Machine-learning estimates, not calculations

According to ML-estimated HSE06, interstitial K next to interstitial N in HfO2 [Pca21] has an E_bind for (K(i)-N(i)) (q = 0) formed from K(i) (q = +1) + N(i) (q = -1) (positive if bound) of 0.49 eV.
According to estimated HSE06, a pair made of titanium incorporated on the zirconium sublattice and a copper interstitial in monoclinic ZrO2 has an E_bind for (Ti(Zr)-Cu(i)) (q = +3) formed from Ti(Zr) (q = 0) + Cu(i) (q = +3) (positive if bound) of 0.53 eV.
At the surrogate HSE06 level, a pair made of scandium incorporated on the silicon sublattice and a silicon self-interstitial in 4H-SiC shows an E_bind for neutral defects (positive if bound) of 2.9 eV.
According to ML-HSE06, a pair made of magnesium incorporated on the gallium sublattice and a nickel interstitial in beta-Ga2O3 [C2/m, No. 12] has an E_bind for Fermi level at the host's own trapped hole's level (positive if bound) of 0.49 eV.
According to ML-predicted HSE06, a pair made of gallium incorporated on the zirconium sublattice and gallium incorporated on the zirconium sublattice in zircon (ZrSiO4) (remark: shallow levels aren't counted) has a (0/−) acceptor level above the valence band of 1.16 eV.
At the estimated r2SCAN level, Zr migration by the interstitial mechanism in Si3N4 [P63/m] (β-phase, charge 0) shows a migration barrier of 0.69 eV.
According to surrogate HSE06, a pair made of tantalum on a lattice site and a vanadium interstitial in diamond cubic Si [Fd-3m, No. 227] has an E_bind for (Ta(Si)-vanadium(i)) (q = 0) formed from Ta(Si) (q = 0) + vanadium(i) (q = 0) (positive if bound) of 0.92 eV.
At the estimated HSE06 level, a pair made of molybdenum incorporated on the gallium sublattice and tin incorporated on the gallium sublattice in zinc-blende GaAs shows an E_bind for n-type limit, EF = Ec (positive if bound) of 0.32 eV.
At the ML-estimated HSE06 level, a pair made of oxygen incorporated on the nitrogen sublattice and zirconium incorporated on the gallium sublattice in hexagonal GaN shows an E_bind for p-type limit, EF = Ev (positive if bound) of -0.49 eV.
According to ML-estimated HSE06, a pair made of fluorine incorporated on the oxygen sublattice and indium incorporated on the aluminum sublattice in θ-Al2O3 (remark: shallow levels aren't counted) has a (+/−) transition level below the conduction band of 1.2 eV.
According to surrogate HSE06, interstitial C next to interstitial N in wurtzite AlN [P63mc] (remark: shallow levels aren't counted) has a (−/3−) transition level below the conduction band of 0.93 eV.
According to ML-HSE06, a pair made of lithium incorporated on the calcium sublattice and a calcium vacancy in fluorite CaF2 has an E_bind for (Li(Ca)-V(Ca)) (q = -1) formed from Li(Ca) (q = -1) + V(Ca) (q = 0) (positive if bound) of 0.83 eV.